Wherever a method is named below, the value is a machine-learned estimate of what it would give, not a calculation or measurement. Some random noise has been added.

Q: What is the surrogate r2SCAN+rVV10 relaxed separation work (lower of the values for leaving the impurity on the film or on the substrate) for the TiAl(101)/baddeleyite-structured HfO2(-111) boundary decorated with B at a coverage of 2/3 ML (remark: this method failed a lab check: a work of adhesion's change between two substrates)? A: 1.22 J/m².
The surrogate r2SCAN+rVV10 functional places the work of separation (relaxed, with the impurity staying on whichever surface gives the lower energy) for Ru(0001) on rutile-structured TiO2(110) with Al at a coverage of 0.17 ML where the two meet (remark: this method failed a lab check: a work of adhesion's change between two substrates) at 1.72 J/m².
Property: work of separation; system: Cu(111) bonded to ZnTiO3(0001) with F at an areal density of 9.0 nm^-2 in between (remark: this method failed a lab check: a work of adhesion's change between two substrates); surrogate r2SCAN+rVV10 value: about 0.9 J/m².
Going by surrogate r2SCAN+rVV10, the relaxed work of separation for In(101) on Nb-terminated Nb2AlC(0001) with 4.0 atoms/nm² of F where the two meet (remark: this method has passed no lab check, and failed one on pairs that react) should be 2.1 J/m².
Within the surrogate r2SCAN+rVV10 approximation, the work of separation after relaxation for the Na(110)/B-terminated TiB2(0001) interface after the addition of 1.50 ML of B (remark: this method has passed no lab check, and failed one on pairs that react) takes the value about 1.3 J/m².
For the Pd(001)/TaN-terminated tungsten carbide-structured TaN(10-11) interface with 11.1 N atoms per square nanometre (remark: not checked against measurements), we find the surrogate r2SCAN work of separation after relaxation to be about 1.4 J/m².
As for Ru(0001) on MoO2(100) with F at an areal density of 11.0 nm^-2 where the two meet (remark: this method has passed no lab check, and failed one on pairs that react), the relaxed film-substrate work of separation with surrogate r2SCAN+rVV10 comes out at 1.3 J/m².
